Estimates, from a fitted model

Columns: ML-estimated room-temperature resistivity [μΩ cm]; ML-estimated modulus of elasticity [gigapascals]; ML-estimated melting point [kelvin]; ML-estimated thermal expansion coefficient α [10⁻⁶ K⁻¹]; ML-estimated enthalpy of formation [eV/atom]
NdSnPd$_2$ intermetallic: 86 64 1500 15 -0.90
ytterbium beryllium iron antimonide Yb$_{0.94}$Be$_3$FeSb$_{12.07}$: 130 93 1000 13 -0.19
yttrium indium nickel germanide Y$_4$InNi$_2$Ge$_4$: 94 134 1600 13 -0.84
yttrium indium nitride Y$_3$InN: 37.5 169 2100 9 -1.12
Cu$_2$B$_2$Pd: 23.7 176 1300 12 -0.08
titanium cobalt silicide TiCo$_9$Si$_4$: 145 261 1600 11 -0.49
Sc2Ir2O7: 282 224 1900 5.9 -2.26
TaSnPd$_2$ intermetallic: 69 105 1700 12 -0.46
CeAl3Ni: 53 139 1500 13 -0.60
manganese aluminum cobalt boride Mn$_3$Al$_2$CoB$_3$: 159 273 1600 13 -0.40
K0.2Eu0.8As2Ru2: 116 103 1500 16 -0.68
TiCo3Ge2: 109 221 1500 11 -0.45
aluminum molybdenum tungsten carbide Al$_2$Mo$_{2.8}$W$_{0.2}$C: 202 228 1900 8.0 -0.25
strontium nickel germanide SrNi$_2$Ge: 27.3 90 1300 15 -0.42
monoclinic Ni$_3$Al$_4$ intermetallic [C2/m]: 12.1 221 1600 12 -0.58
RuCa2: 28.1 43.4 1100 19 -0.04
V$_2$AlAu intermetallic: 91 184 1600 10 -0.25
Hf4Pd2N [Fd-3m]: 210 179 2000 9 -1.00
iridium boride IrB$_2$: 42.4 287 1800 6.9 -0.17
Ce5Rh4S8: 318 102 1700 12 -1.75
europium ruthenium silicide EuRu$_2$Si$_2$: 67 168 1900 10 -0.81
gadolinium thulium phosphide Gd$_3$TmP$_3$: 127 113 2200 11 -1.54
Ba$_3$ClO: 123 32.1 1200 25 -2.09
terbium rhodium silicide Tb$_6$Rh$_{16}$Si$_7$: 59 216 2000 10 -1.02